ML estimates for known or invented materials (not calculations)

We ran ML-HSE06+SOC on the In0.25Al0.1875Ga0.5625As/In0.375Al0.625As0.5Sb0.5 heterojunction grown on InAs(001) (remark: this method failed a lab check) and found that its conduction-band edge of the second layer above that of the first layer is 0.73 eV. We ran ML-HSE06+SOC on the In0.3125Ga0.6875As0.125Sb0.875/InAlAs (56.25% In) heterojunction grown on InAs(001) (remark: this method failed a lab check) and found that its conduction-band edge of the second layer above that of the first layer is -0.13 eV. When the InGaSb (18.75% In)/InGaAs (68.75% In) heterojunction grown on InP(110) is calculated with ML-HSE06+SOC (remark: this method failed a lab check), the conduction-band edge of the second layer above that of the first layer is -0.64 eV. We ran ML-HSE06+SOC on the AlGaSb (68.75% Al)/GaAsSb (68.75% Sb) heterojunction grown on InP(001) (remark: this method failed a lab check) and found that its conduction-band edge of the second layer above that of the first layer is -0.29 eV. When GaAs/In0.5625Al0.4375As0.4375P0.5625 on GaAs(001) is calculated with ML-HSE06+SOC (remark: this method failed a lab check), the conduction-band edge of the second layer above that of the first layer is 0.24 eV. When the GaAsSb (62.5% Sb)/In0.0625Al0.9375As0.5625Sb0.4375 heterojunction grown on InP(001) is calculated with ML-HSE06+SOC (remark: this method failed a lab check), the conduction-band edge of the second layer above that of the first layer is 0.31 eV. We ran ML-HSE06+SOC on the InPSb (18.75% Sb)/ZnS0.6875Se0.0625Te0.25 heterojunction grown on InP(001) (remark: this method failed a lab check) and found that its conduction-band edge of the second layer above that of the first layer is 0.45 eV. We ran ML-HSE06+SOC on the In0.4375Al0.5625As0.25P0.75/Al0.6875Ga0.3125As0.5625Sb0.4375 heterojunction grown on GaAs(001) (remark: this method failed a lab check) and found that its conduction-band edge of the second layer above that of the first layer is 0.06 eV.